Estimated by a model fitted to DFT

- P63/mmc Hf(10-11) on Pm-3m RuAl(100): surrogate r2SCAN+rVV10 work of separation 6.7 J/m²
- Pm-3m CoGa(110) on Fm-3m SrPo(100): surrogate r2SCAN+rVV10 (remark: this method failed a lab check: work of separation) work of separation 0.83 J/m²
- Hg$_3$S$_2$Cl$_2$(100) (I2$_1$3) with a GdSb(100) (Fm$\bar{3}$m) overlayer: surrogate r2SCAN+rVV10 (remark: this method failed a lab check: work of separation) work of separation 1.43 J/m²
- Mg(0001)/NiSi$_2$(111): surrogate r2SCAN+rVV10 (remark: this method has passed no lab check, and failed one on pairs that react) work of separation 1.72 J/m²
- Ge$_2$As$_2$Te$_5$(0001) (P$\bar{3}$m1) with an AlAs(111)B (F$\bar{4}$3m) overlayer: surrogate r2SCAN+rVV10 work of separation 0.65 J/m²
- AgCuS(110) (Cmcm) with a NiSi$_2$(110) (Fm$\bar{3}$m) overlayer: surrogate r2SCAN+rVV10 (remark: this method failed a lab check: work of separation) work of separation 1.49 J/m²
- Ho(10$\bar{1}$1) (P6$_3$/mmc) with a TiSi(001) (Pnma) overlayer: surrogate r2SCAN+rVV10 work of separation 2.94 J/m²
- Cu$_2$CdSnS$_4$(001) (I$\bar{4}$2m) with a CaO(100) (Fm$\bar{3}$m) overlayer: surrogate r2SCAN+rVV10 work of separation 0.64 J/m²
- TbTe(100) (Fm$\bar{3}$m) with a CoSi(111) (P2$_1$3) overlayer: surrogate r2SCAN+rVV10 work of separation 2.08 J/m²
- P6/mmm TiB2(0001) on Fm-3m NdSb(100): surrogate r2SCAN+rVV10 work of separation 2.52 J/m²
- CdSe(10$\bar{1}$0) (P6$_3$mc) with an In(101) (I4/mmm) overlayer: surrogate r2SCAN+rVV10 (remark: this method failed a lab check: work of separation) work of separation 0.54 J/m²
- ThP(100) (Fm$\bar{3}$m) with a FeRh(110) (Pm$\bar{3}$m) overlayer: surrogate r2SCAN+rVV10 work of separation 2.38 J/m²
- RbSmO$_2$(0001) (R$\bar{3}$m) with a Bi$_2$Se$_3$(0001) (R$\bar{3}$m) overlayer: surrogate r2SCAN+rVV10 work of separation 0.35 J/m²
- Nb(110)/WSi$_2$(110): surrogate r2SCAN+rVV10 (remark: this method has passed no lab check, and failed one on pairs that react) work of separation 4.66 J/m²
- Zr(0001) (P6$_3$/mmc) with an In(001) (I4/mmm) overlayer: surrogate r2SCAN+rVV10 work of separation 2.55 J/m²
- ErMg(110) (Pm$\bar{3}$m) with a WN(0001) (P$\bar{6}$m2) overlayer: surrogate r2SCAN+rVV10 work of separation 4.88 J/m²